Rough figures, taken from calculations and perturbed at random.

For substitutional S neighboring substitutional Ge in diamond (C), we find the approximate HSE06 Eb (energy released on pairing) for Ge(C)^{×} + S(C)′ -> (Ge(C)–S(C))′ to be about 0.06 eV.
The approximate HSE06 functional places the impurity segregation energy (interface minus bulk GaAs) for H as an interstitial at the interface of GaAs on Ge(001) (1.55×10¹⁴ per cm²) (remark: another sort of site lies lower) at about -0.43 eV.
With the approximate r²SCAN functional, the interface segregation energy E_seg with respect to bulk Ge for an interfacial S_Ge or S_Si defect in the Ge/Si(110) heterostructure (0.8×10¹⁴/cm²) works out to about 0.08 eV.
If approximate r²SCAN is used for F solute in hcp Co at 550 K, the resulting GB segregation energy at the energetically preferred site is -0.94 eV.
The short answer is that the approximate HSE06 E_mig for 3D diffusion for Mg-vacancy-assisted migration of Mg-site Sn in MgO (neutral) is 2.74 eV.
As for 1L-Mo0.75W0.25S2/1L-PtSe2 (remark: this method failed a lab check: barrier for holes), the hole barrier from PtSe2 into Mo0.75W0.25S2 with approximate r2SCAN+rVV10 with HSE06 band edges comes out at about -0.1 eV.
Property: Eb (energy released on pairing) for neutral defects; system: Fe on Ga's site next to Li on Ga's site in β-Ga2O3 (C2/m); approximate HSE06 value: about 0.01 eV.
In the case of a Si dopant on a Sc site neighboring a N dopant on an O site in cubic Sc2O3 (Ia-3, No. 206), the lowest total energy found for defects 3.9 Å apart minus that of the nearest pair in the 0 charge state from approximate r²SCAN is about 0.39 eV.
Based on approximate HSE06, the Eb (energy released on pairing) for As(N)^{×} + F(N)^{×} -> (As(N)–F(N))^{×} for As on N's site next to F on N's site in wurtzite GaN (P63mc) is estimated at about 1.3 eV.
